Estimates for ideal, clean interfaces

1. NdCd (111) grown on LaMg (111): estimated r2SCAN+rVV10 interface separation energy 2.23 J/m²
2. CrSb (10-10) grown on YSe (100): estimated r2SCAN+rVV10 interface separation energy 1.16 J/m²
3. K2O (110) grown on KLaS2 (10-14): estimated r2SCAN+rVV10 interface separation energy 0.91 J/m²
4. Os(0001) on HfO2(111) (baddeleyite structure): estimated r2SCAN+rVV10 (remark: this method failed a lab check: a work of adhesion's change between two substrates) work of interfacial separation per unit area 1.54 J/m²
5. Ti3AlC (111) grown on ZrTe2 (0001): estimated r2SCAN+rVV10 interface separation energy 1.56 J/m²
6. Al (100) grown on Li (100): estimated r2SCAN+rVV10 interface separation energy 1.71 J/m²
7. Ba(110) on IrO2(100) (rutile structure): estimated r2SCAN+rVV10 (remark: this method has passed no lab check, and failed one on pairs that react) work of interfacial separation per unit area 3.51 J/m²
8. MnPd (001) grown on BeO (11-20): estimated r2SCAN+rVV10 (remark: this method failed a lab check: work of separation) interface separation energy 1.08 J/m²
9. TaAs (101) grown on Ti2GaC (10-10): estimated r2SCAN+rVV10 interface separation energy 1.88 J/m²
10. ScB2 (10-11) grown on FeAl3Si2 (110): estimated r2SCAN+rVV10 interface separation energy 2.94 J/m²
11. F-43m TiNiSn(110) on Fddd Sc2Te3(001): estimated r2SCAN+rVV10 interface separation energy 2 J/m²
12. Cmcm YGe3(001) on P4/mmm BaNb7O9(001): estimated r2SCAN+rVV10 interface separation energy 1.11 J/m²
13. P42/mnm ZnF2(100) on Fm-3m Li2S(110): estimated r2SCAN+rVV10 interface separation energy 1.26 J/m²
14. ε-GaSe (0001) grown on MoO3 (100): estimated r2SCAN+rVV10 interface separation energy 0.2 J/m²
15. Pnma ZrGe(001) on P21/m HfTe3(001): estimated r2SCAN+rVV10 interface separation energy 0.98 J/m²
16. Tl (0001)–rutile-structured ZnF2 (100) interface: estimated r2SCAN+rVV10 (remark: this method has passed no lab check, and failed one on pairs that react) work of interfacial separation per unit area 0.42 J/m²
17. ZrB12 (110) grown on β-W (110): estimated r2SCAN+rVV10 interface separation energy 5.41 J/m²
18. Pm-3m HfIr3(110) on Pmmn Cu3Ge(001): estimated r2SCAN+rVV10 interface separation energy 3.75 J/m²
19. ZrTe (11-20) grown on PdCoO2 (0001): estimated r2SCAN+rVV10 interface separation energy 3.75 J/m²
20. ZrTe (10-10) grown on Hf5Al3N (10-10): estimated r2SCAN+rVV10 interface separation energy 1.28 J/m²
21. Cmcm ScSi(010) on Fd-3m HfMo2(110): estimated r2SCAN+rVV10 interface separation energy 3.13 J/m²
22. Hf (0001) grown on Ca4P2O (001): estimated r2SCAN+rVV10 (remark: this method failed a lab check: work of separation) interface separation energy 1.42 J/m²
23. WTe2 (001) grown on ScAlCO (01-12): estimated r2SCAN+rVV10 (remark: this method failed a lab check: work of separation) interface separation energy 0.48 J/m²
24. Pm-3m MgAu(110) on I4/mcm V5Si3(110): estimated r2SCAN+rVV10 interface separation energy 2.79 J/m²